Rough figures, taken from calculations and perturbed at random.

Our approximate HSE06 + spin-orbit coupling estimate of the E_v(first layer) - E_v(second layer) for the InP/In₀.₆₂₅Al₀.₃₁₂₅Ga₀.₀₆₂₅As₀.₈₇₅P₀.₁₂₅ heterojunction, strained to InP (001) is about -0.11 eV.
Method: approximate HSE06 + spin-orbit coupling; property: E_v(first layer) - E_v(second layer); structure: the GaSb/In₀.₅₆₂₅Al₀.₄₃₇₅As₀.₈₁₂₅Sb₀.₁₈₇₅ heterojunction, strained to GaSb (001); value: 0.7 eV.
At the approximate dielectric-dependent hybrid + spin-orbit coupling level, the E_v(first layer) - E_v(second layer) for the YScO₃/Sr₀.₅Pb₀.₅Sn₀.₂₅Ti₀.₇₅O₃ heterojunction, strained to SrTiO₃ (001) is -0.78 eV.
Our approximate HSE06 + spin-orbit coupling estimate of the E_v(first layer) - E_v(second layer) for the InAlAs (25% In)/In₀.₅₆₂₅Al₀.₁₂₅Ga₀.₃₁₂₅As₀.₅P₀.₅ heterojunction, strained to AlP₀.₅₆₂₅Sb₀.₄₃₇₅ (001) is about 0.0 eV.
The approximate HSE06 + spin-orbit coupling prediction for the E_v(first layer) - E_v(second layer) of the Al₀.₉₃₇₅Ga₀.₀₆₂₅P₀.₂₅Sb₀.₇₅/Hg₀.₃₁₂₅Zn₀.₃₁₂₅Mg₀.₃₇₅Se heterojunction, strained to InP (110) is about 1.19 eV.
Our approximate HSE06 + spin-orbit coupling estimate of the E_v(first layer) - E_v(second layer) for the SiGe (65.625% Ge)/SiGe (50% Ge) heterojunction, strained to Si₀.₅Ge₀.₅ (110) is about 0.08 eV.
Within approximate HSE06 + spin-orbit coupling, the E_v(first layer) - E_v(second layer) for Al0.0625Ga0.9375As0.1875Sb0.8125/Al0.375Ga0.625As0.875Sb0.125 on InP(001) comes to 0.69 eV.
The approximate HSE06 + spin-orbit coupling functional places the E_v(first layer) - E_v(second layer) for the GaAsSb (31.25% Sb)/AlGaAs (31.25% Al) heterojunction, strained to In₀.₆₂₅Al₀.₃₇₅P (110) at 0.48 eV.
The E_v(first layer) - E_v(second layer) for La0.5Y0.5ScO3/K0.5Ag0.5TaO3 on K0.5Ag0.5TaO3(001), according to approximate dielectric-dependent hybrid + spin-orbit coupling, is -0.4 eV.
The approximate HSE06 + spin-orbit coupling prediction for the E_v(first layer) - E_v(second layer) of AlAs0.75P0.25/Al0.5Ga0.5As0.5P0.5 on GaP(001) is -0.23 eV.
The approximate HSE06 + spin-orbit coupling E_v(first layer) - E_v(second layer) for the InAlAs (87.5% In)/AlGaSb (62.5% Al) heterojunction, strained to GaSb (001) is about -0.34 eV.
Approximate dielectric-dependent hybrid + spin-orbit coupling E_v(first layer) - E_v(second layer) for the BiInO₃/Ba₀.₅Sr₀.₅ZrO₃ heterojunction, strained to BiInO₃ (001): about 1.40 eV.
